Surrogate-model predictions

## Ba2PdF6(100) (Cmce) with an Ag(100) (Fm-3m) overlayer
ML-predicted r2SCAN+rVV10 results
remark: this method failed a lab check: work of separation
work of interfacial separation: 0.58 J/m2

## TiRu(100) (Pm-3m) with a SiTe2(01-11) (P-3m1) overlayer
ML-predicted r2SCAN+rVV10 results
work of interfacial separation: 3.75 J/m2

## Cmc21 Rb2Se3(010) on P-31m BaSb2O6(10-12)
ML-predicted r2SCAN+rVV10 results
work of interfacial separation: 0.7 J/m2

## Ru(10-10) (P6_3/mmc) with a TaB2(10-12) (P6/mmm) overlayer
ML-predicted r2SCAN+rVV10 results
work of interfacial separation: 4.69 J/m2

## InGaAs2(100) (P-4m2) [zincblende (110)] with a Mo5Si3(110) (I4/mcm) overlayer
ML-predicted r2SCAN+rVV10 results
remark: this method failed a lab check: work of separation
work of interfacial separation: 2.4 J/m2

## PrHg(111) (Pm-3m) with a NdTe(100) (Fm-3m) overlayer
ML-predicted r2SCAN+rVV10 results
work of interfacial separation: 1.31 J/m2

## Li2S(111) (Fm-3m) with a VH2(111) (Fm-3m) overlayer
ML-predicted r2SCAN+rVV10 results
remark: this method failed a lab check: work of separation
work of interfacial separation: 0.41 J/m2

## As2S3(010) (P2_1/c) with a Re(10-10) (P6_3/mmc) overlayer
ML-predicted r2SCAN+rVV10 results
remark: this method failed a lab check: work of separation
work of interfacial separation: 2.5 J/m2

## InP(100) (F-43m) with a CuAu3(100) (Pm-3m) overlayer
ML-predicted r2SCAN+rVV10 results
remark: this method failed a lab check: work of separation
work of interfacial separation: 2.45 J/m2

## Cu(111)/TiC(110) (rock salt structure) interface
ML-predicted r2SCAN+rVV10 results
remark: this method has passed no lab check, and failed one on pairs that react
work of separation (WoS): 3.57 J/m2

## InS(010) (Pnnm) with a V2C(010) (Pbcn) overlayer
ML-predicted r2SCAN+rVV10 results
remark: this method failed a lab check: work of separation
work of interfacial separation: 2.89 J/m2

## TmAu(100) (Pm-3m) with a Sc2C(01-11) (P-3m1) overlayer
ML-predicted r2SCAN+rVV10 results
work of interfacial separation: 2.52 J/m2

## Mg2Si(111) (Fm-3m) with a BeTe(111)A (F-43m) overlayer
ML-predicted r2SCAN+rVV10 results
work of interfacial separation: 0.94 J/m2

## Pm-3m SrHg(111) on P-3m1 Ba5Ta4O15(0001)
ML-predicted r2SCAN+rVV10 results
remark: this method failed a lab check: work of separation
work of interfacial separation: 1.47 J/m2

## Y(0001)/PbO(001) (litharge structure) interface
ML-predicted r2SCAN+rVV10 results
remark: this method failed a lab check: a work of adhesion's change between two substrates
work of separation (WoS): 0.73 J/m2

## Sr3As4(110) (Fdd2) with a MgBe2N2(10-11) (P-3m1) overlayer
ML-predicted r2SCAN+rVV10 results
work of interfacial separation: 0.47 J/m2

## TiAl3(101) (I4/mmm) with an Ir(100) (Fm-3m) overlayer
ML-predicted r2SCAN+rVV10 results
work of interfacial separation: 5.23 J/m2

## Ba2PbO4(110) (I4/mmm) with a SiC2N4(110) (Pn-3m) overlayer
ML-predicted r2SCAN+rVV10 results
work of interfacial separation: 0.38 J/m2

## P63/mmc Pm(0001) on Cmcm NbB(111)
ML-predicted r2SCAN+rVV10 results
work of interfacial separation: 3.18 J/m2

## P6/mmm YbSi2(11-20) on R-3c Al2O3(0001)
ML-predicted r2SCAN+rVV10 results
remark: this method failed a lab check: work of separation
work of interfacial separation: 1.6 J/m2

## La(111)/IrO2(101) (rutile structure) interface
ML-predicted r2SCAN+rVV10 results
remark: this method has passed no lab check, and failed one on pairs that react
work of separation (WoS): 5.14 J/m2

## KDyS2(10-11) (R-3m) with a SnO2(100) (P4_2/mnm) overlayer
ML-predicted r2SCAN+rVV10 results
work of interfacial separation: 0.7 J/m2

## Pbcm TlF(100) on Aem2 Bi2TeO5(100)
ML-predicted r2SCAN+rVV10 results
work of interfacial separation: 0.23 J/m2

## Y(0001)/Al-terminated Ta2AlC(0001) (211 MAX structure) interface
ML-predicted r2SCAN+rVV10 results
remark: this method has passed no lab check, and failed one on pairs that react
work of separation (WoS): 2.96 J/m2